Machine-learning estimates, not calculations

According to estimated r2SCAN+rVV10, CaSO4 (001) on a tetragonal HfO2 (101) substrate has an ideal work of separation (W_sep) of 0.9 J/m2.
At the estimated r2SCAN+rVV10 level, As (0001) on a Cu2SnTe3 (101) substrate shows an ideal work of separation (W_sep) of 0.5 J/m2.
At the estimated r2SCAN+rVV10 level, hexagonal ZnS (0001)A [4H polytype] on a PbTi3O7 (001) substrate shows an ideal work of separation (W_sep) of 1 J/m2.
According to estimated r2SCAN+rVV10, Ru (10-10) on a CaSe (100) substrate (remark: this method failed a lab check: work of separation) has an ideal work of separation (W_sep) of 2 J/m2.
At the estimated r2SCAN+rVV10 level, I4/mcm TiSb2(112) on P-3m1 CaZn2P2(0001) (remark: this method failed a lab check: work of separation) shows an ideal work of separation (W_sep) of 0.9 J/m2.
At the estimated r2SCAN+rVV10 level, ScB2 (11-20) on a LiOH (001) substrate (remark: this method failed a lab check: work of separation) shows an ideal work of separation (W_sep) of 1 J/m2.
At the estimated r2SCAN+rVV10 level, Hf(0001) on O-ended PtCoO2(01−11) (delafossite structure) (remark: this method has passed no lab check, and failed one on pairs that react) shows a separation work of 5.4 J/m2.
According to estimated r2SCAN+rVV10, Xe (111) on a TmNiSb (110) substrate has an ideal work of separation (W_sep) of 0.3 J/m2.
According to estimated r2SCAN+rVV10, C2/m CuAl(001) on F-43m AlAs(100) (remark: this method failed a lab check: work of separation) has an ideal work of separation (W_sep) of 1.8 J/m2.
At the estimated r2SCAN+rVV10 level, W2B (101) on a RbSmS2 (0001) substrate (remark: this method failed a lab check: work of separation) shows an ideal work of separation (W_sep) of 0.3 J/m2.
At the estimated r2SCAN+rVV10 level, Pd4Se (100) on a Pt (111) substrate shows an ideal work of separation (W_sep) of 3.5 J/m2.
At the estimated r2SCAN+rVV10 level, WC (10-10) on a Pd3Te2 (010) substrate shows an ideal work of separation (W_sep) of 2.5 J/m2.
According to estimated r2SCAN+rVV10, Ru4Si3 (010) on a SiO2 (101) [P41212] substrate (remark: this method failed a lab check: work of separation) has an ideal work of separation (W_sep) of 2.2 J/m2.
According to estimated r2SCAN+rVV10, Pb (100) on a CuAl2 (110) substrate has an ideal work of separation (W_sep) of 1.3 J/m2.
According to estimated r2SCAN+rVV10, Sr (10-11) on a Mg (10-10) substrate has an ideal work of separation (W_sep) of 1.1 J/m2.
According to estimated r2SCAN+rVV10, the interface between In (101) and B-type pentoxide-type Ta2O5 (100) (remark: this method failed a lab check: a work of adhesion's change between two substrates) has a separation work of 0.5 J/m2.
At the estimated r2SCAN+rVV10 level, Hf (0001) on a SiO2 (101) [P41212] substrate (remark: this method failed a lab check: work of separation) shows an ideal work of separation (W_sep) of 3 J/m2.
According to estimated r2SCAN+rVV10, Fm-3m Co2FeSi(100) on Cmc21 Bi2GeO5(110) (remark: this method failed a lab check: work of separation) has an ideal work of separation (W_sep) of 1.9 J/m2.
At the estimated r2SCAN+rVV10 level, OsP2 (101) on a PdSe2 (001) substrate shows an ideal work of separation (W_sep) of 1.3 J/m2.
At the estimated r2SCAN+rVV10 level, NbRu (110) on a NbRh3 (111) substrate shows an ideal work of separation (W_sep) of 5.1 J/m2.
According to estimated r2SCAN+rVV10, the interface between Ca (001) and B-terminated rhenium diboride-type ReB2 (0001) (remark: this method has passed no lab check, and failed one on pairs that react) has a separation work of 2.7 J/m2.
At the estimated r2SCAN+rVV10 level, Im-3m Li(111) on P63/mmc Hf(0001) shows an ideal work of separation (W_sep) of 1.8 J/m2.
At the estimated r2SCAN+rVV10 level, Mo2B (211) on a TiH2 (101) substrate shows an ideal work of separation (W_sep) of 3.6 J/m2.
According to estimated r2SCAN+rVV10, Re (0001) on a SnO2 (100) substrate (remark: this method failed a lab check: work of separation) has an ideal work of separation (W_sep) of 2.9 J/m2.
According to estimated r2SCAN+rVV10, LaS (100) on a RbH (110) substrate (remark: this method failed a lab check: work of separation) has an ideal work of separation (W_sep) of 0.5 J/m2.
According to estimated r2SCAN+rVV10, NiB (010) on a TaB (010) substrate has an ideal work of separation (W_sep) of 4.7 J/m2.
According to estimated r2SCAN+rVV10, Mo3B2 (201) on a NdSe (100) substrate has an ideal work of separation (W_sep) of 2.2 J/m2.
According to estimated r2SCAN+rVV10, V3Sb (100) on a Fe2B (001) substrate has an ideal work of separation (W_sep) of 4.9 J/m2.
At the estimated r2SCAN+rVV10 level, AlInAs2 (100) [zincblende (110)] on a CaS (100) substrate shows an ideal work of separation (W_sep) of 0.6 J/m2.
According to estimated r2SCAN+rVV10, TaNi2 (001) on an YCo5 (10-10) substrate has an ideal work of separation (W_sep) of 4.7 J/m2.
According to estimated r2SCAN+rVV10, SrNbO3 (101) on a CaSe (100) substrate (remark: this method failed a lab check: work of separation) has an ideal work of separation (W_sep) of 1.5 J/m2.
At the estimated r2SCAN+rVV10 level, CoPt (101) on a Ti2GaN (0001) substrate shows an ideal work of separation (W_sep) of 5.5 J/m2.